compound  symmetry  case  theory  remark  result
Br8Na6Zn  Fm-3m, No. 225  -  ML-r2SCAN+rVV10  -  predicted electronic band gap 4.00 eV
InAs/In0.5Ga0.5As0.75P0.25 heterostructure on In0.5625Al0.4375As(110)  -  -  ML-HSE06 with spin–orbit coupling  this method failed a lab check  valence band offset ΔEv (positive if lower in In0.5Ga0.5As0.75P0.25) 0.23 eV
AgBLaPt3(0001) surface  P6/mmm, No. 191  -  ML-r²SCAN  -  work function φ 3.87 eV
Cd solute in Al at 400 K  -  -  ML-r²SCAN  -  free energy of grain boundary segregation -0.40 eV
Ti3Ni/a-ZrO2  -  -  ML-r²SCAN  a learned potential made the glass; this method failed a lab check  effective work function (EWF) 3.75 eV
a-Al30.8La10Zr2.6O36.8N19.8  -  -  ML-r²SCAN  a learned potential made the glass  static relative permittivity 14.8
MoSSe monolayer (Se side down)/ZrSiS  -  -  ML-r2SCAN+rVV10  -  unrelaxed separation energy per unit area 0.30 J/m²
Rb12Au6Se3O4  Pm  -  ML-HSE06  -  predicted electronic band gap 2.26 eV
CsPO2Cl2  Pnma  (100) surface, from the bulk band edges  ML-r²SCAN  -  ionisation energy 6.97 eV
Ga2HfTa3  Fmm2, No. 42  -  ML-r2SCAN, quasi-harmonic to first order  -  r2SCAN-calculated average linear thermal expansivity at room temperature 7.0 ×10⁻⁶ K⁻¹
N3PZn2(10-1) surface  C2/m, No. 12  -  an ML model of the study of adsorption in HSE06+D4 (starting from r2SCAN+rVV10's structures)  -  sulfur adsorption energy E_ads at the HSE06-D4 level -0.02 eV
a-Hf31.1Y6.8O41.6N20.5  -  -  ML-r2SCAN+rVV10  a learned potential made the glass  Young's modulus 150 GPa
LiSmO2  P21/c  neutral O vacancy, O-rich  ML-r²SCAN  -  formation energy 6.80 eV
Au3B4Bi2Te  P1, No. 1  -  ML-r2SCAN+rVV10  -  plasma frequency ωp 3.49 eV
PdCu deposited on H-terminated diamond (110)  -  -  ML-r2SCAN with HSE06 band edges  this method failed a lab check  n-type barrier height 4.88 eV
P63/mmc Ru(10-11) on Pna21 CdP2(010)  -  -  ML-r2SCAN+rVV10 with HSE06 band edges  this method failed a lab check  n-type barrier height 1.10 eV